Estimates, from a fitted model

Exercise 4. Use the fact that the ML-estimated band gap of HfRb2PbS4 is 2.4 electron volts.
AlAs0.76Sb0.24; ML-estimated band gap; 2.06 electron-volts
Room-temperature ML-estimated bandgap of zinc copper oxide (Zn0.94Cu0.06O) (P6_3mc, no. 186): 2.83 eV
Typical ML-estimated energy gap of NaGaI4O12: 4.6 eV
fwiw the ML-estimated band gap of Cu2SeS3 is 1.12 electron-volts
At room temperature the ML-estimated band gap of NiBiBrO2 is approximately 2.87 eV.
The ML-estimated bandgap of cadmium silver iridium sulfide (CdAg3Ir3S7) is on the order of 0.98 electron volts.
In aluminum nickel sulfide (Al2NiS4) the ML-estimated forbidden gap is 0.94 electron volts at room temperature.
Short answer: ML-estimated band gap of rubidium aluminum selenide (Rb3AlSe3) is 2.54 eV.
It is well established that the ML-estimated fundamental band gap of In2SiAg2S6 is 2.40 eV.
So the ML-estimated band gap of TlHg3(TeCl3)2 is 2.8 eV.
In addition, the ML-estimated band gap of CsY0.9Ho0.1ZnSe3 is 2.56 eV.